Machine-learning estimates, not calculations

surrogate DFT-HSE06 predicts that Re substituting for Mg paired with Ti substituting for Mg (ReMg–TiMg) in rock-salt MgO (remark: shallow levels aren't counted) has a (3+/2+) thermodynamic transition level above the valence band edge of 3.05 eV. ML-predicted DFT-HSE06 gives Ca substituting for Ga paired with Cu in an interstitial position (Ca(Ga)–Cuᵢ) in beta-Ga₂O₃ (remark: shallow levels aren't counted) a (2+/+) thermodynamic transition level above the valence band edge of 0.3 eV. ML-DFT-HSE06 predicts that N substituting for C paired with Co in an interstitial position (N(C)–Coᵢ) in 3C-SiC (remark: shallow levels aren't counted) has a (2+/+) thermodynamic transition level above the valence band edge of 2.05 eV. ML-predicted DFT-HSE06 predicts that a substitutional Ge atom paired with a substitutional Lu atom (GeC–LuC) in cubic diamond (C) (remark: shallow levels aren't counted) has a (0/-) thermodynamic transition level above the valence band edge of 4.05 eV. estimated DFT-HSE06 gives C substituting for As paired with F substituting for As (CAs–FAs) in zinc-blende GaAs (space group F-43m, cubic) (remark: shallow levels aren't counted) a (0/-) thermodynamic transition level above the valence band edge of 0.96 eV. ML-estimated DFT-HSE06 gives Cd substituting for Hf paired with Se substituting for O (CdHf–SeO) in baddeleyite-type HfO₂ (remark: shallow levels aren't counted) a (4+/2+) thermodynamic transition level above the valence band edge of 1.22 eV. estimated DFT-HSE06 gives Cl substituting for N paired with a N vacancy (ClN–VN) in sinoite (Si₂N₂O) (remark: shallow levels aren't counted) a (-/2-) thermodynamic transition level above the valence band edge of 6.08 eV. surrogate DFT-HSE06 predicts that Co in an interstitial position paired with Mn in an interstitial position (Coᵢ–Mnᵢ) in molybdenite (MoS₂) (space group P6₃/mmc, hexagonal) (remark: shallow levels aren't counted) has a (2+/+) thermodynamic transition level above the valence band edge of 0.78 eV. ML-estimated DFT-HSE06 predicts that Cl substituting for O paired with Ti substituting for Hf (ClO–TiHf) in hafnon (HfSiO₄) (remark: shallow levels aren't counted) has a (+/0) thermodynamic transition level above the valence band edge of 3.25 eV. surrogate DFT-HSE06 predicts that La substituting for Sr paired with Re substituting for Ti (LaSr–ReTi) in tetragonal SrTiO₃ (space group I4/mcm, tetragonal) (remark: shallow levels aren't counted) has a (2+/+) thermodynamic transition level above the valence band edge of 2.85 eV. ML-DFT-HSE06 predicts that Mo substituting for Y paired with Zr substituting for Y (MoY–ZrY) in cubic Y₂O₃ (space group Ia-3, cubic) (remark: shallow levels aren't counted) has a (3+/2+) thermodynamic transition level above the valence band edge of 2.32 eV. estimated DFT-HSE06 gives Si substituting for Se paired with Ta substituting for W (SiSe–TaW) in 2H-WSe₂ (remark: shallow levels aren't counted) a (-/2-) thermodynamic transition level above the valence band edge of 1.12 eV. ML-estimated DFT-HSE06 predicts that Cd substituting for Si paired with P substituting for Si (CdSi–PSi) in β-Si₃N₄ (remark: shallow levels aren't counted) has a (0/-) thermodynamic transition level above the valence band edge of 1.13 eV. surrogate DFT-HSE06 gives a substitutional Zn atom paired with Na in an interstitial position (Zn(Si)–Naᵢ) in Si-I (remark: shallow levels aren't counted) a (0/-) thermodynamic transition level above the valence band edge of 0.26 eV. surrogate DFT-HSE06 gives As substituting for In paired with Sc substituting for In (AsIn–ScIn) in zinc-blende InP (remark: shallow levels aren't counted) a (2+/+) thermodynamic transition level above the valence band edge of 0.6 eV. ML-estimated DFT-HSE06 predicts that Mg substituting for In paired with Zr substituting for Ga (MgIn–ZrGa) in Ga1 In1 O4 Zn1 (space group P2/m, monoclinic) (ordered alloy phase) (remark: shallow levels aren't counted) has a (+/0) thermodynamic transition level above the valence band edge of 0.17 eV. estimated DFT-HSE06 predicts that Be substituting for Ti paired with Be substituting for Ti (BeTi–BeTi) in rutile (TiO₂) (remark: shallow levels aren't counted) has a (+/0) thermodynamic transition level above the valence band edge of 0.28 eV. ML-DFT-HSE06 gives Cl substituting for O paired with Cl substituting for O (ClO–ClO) in bixbyite Sc₂O₃ (remark: shallow levels aren't counted) a (2+/0) thermodynamic transition level above the valence band edge of 4.95 eV. estimated DFT-HSE06 predicts that B substituting for Zr paired with Ti substituting for Hf (BZr–TiHf) in Hf1 O4 Zr1 (space group Pc, monoclinic) (ordered alloy phase) (remark: shallow levels aren't counted) has a (2-/3-) thermodynamic transition level above the valence band edge of 5.09 eV. surrogate DFT-HSE06 predicts that Hf substituting for W paired with Ti substituting for W (HfW–TiW) in 2H-WS₂ (remark: shallow levels aren't counted) has a (-/2-) thermodynamic transition level above the valence band edge of 0.55 eV. ML-DFT-HSE06 predicts that Cd on La's site next to W on La's site in hexagonal La2O3 (space group P-3m1) (remark: shallow levels aren't counted) has a (0/-) thermodynamic transition level above the valence band edge of 4.38 eV. ML-predicted DFT-HSE06 predicts that Nb on Si's site next to interstitial F in α-quartz SiO2 (space group P3221) (remark: shallow levels aren't counted) has a (+/0) thermodynamic transition level above the valence band edge of 0.6 eV. ML-predicted DFT-HSE06 predicts that K on Al's site next to a vacancy of O in θ-Al2O3 (space group C2/m) (remark: shallow levels aren't counted) has a (+/0) thermodynamic transition level above the valence band edge of 0.73 eV. ML-DFT-HSE06 gives In substituting for Zr paired with Nb substituting for Zr (InZr–NbZr) in monoclinic ZrO₂ (remark: shallow levels aren't counted) a (0/-) thermodynamic transition level above the valence band edge of 4.02 eV. ML-predicted DFT-HSE06 gives K substituting for Ga paired with Si substituting for N (KGa–SiN) in hexagonal GaN (remark: shallow levels aren't counted) a (+/-) thermodynamic transition level above the valence band edge of 1.96 eV. ML-estimated DFT-HSE06 predicts that an Al vacancy paired with Li in an interstitial position (V(Al)–Liᵢ) in wurtzite AlN (remark: shallow levels aren't counted) has a (-/2-) thermodynamic transition level above the valence band edge of 2.16 eV. estimated DFT-HSE06 gives Ag substituting for La paired with K in an interstitial position (Ag(La)–Kᵢ) in rhombohedral perovskite LaAlO₃ (remark: shallow levels aren't counted) a (0/-) thermodynamic transition level above the valence band edge of 1.07 eV. ML-estimated DFT-HSE06 predicts that Fe in an interstitial position paired with N in an interstitial position (Feᵢ–Nᵢ) in cubic ZnSe (remark: shallow levels aren't counted) has a (0/-) thermodynamic transition level above the valence band edge of 2.16 eV. ML-predicted DFT-HSE06 gives P substituting for O paired with F in an interstitial position (P(O)–Fᵢ) in ceria (CeO₂) (space group Fm-3m, cubic) (remark: shallow levels aren't counted) a (2+/0) thermodynamic transition level above the valence band edge of 2.07 eV. ML-DFT-HSE06 gives a N antisite on the B site paired with a N vacancy (NB–VN) in h-BN (space group P6₃/mmc, hexagonal) (remark: shallow levels aren't counted) a (0/-) thermodynamic transition level above the valence band edge of 3.97 eV. surrogate DFT-HSE06 gives C in an interstitial position paired with H in an interstitial position (Cᵢ–Hᵢ) in α-quartz GeO₂ (remark: shallow levels aren't counted) a (3+/+) thermodynamic transition level above the valence band edge of 2.03 eV.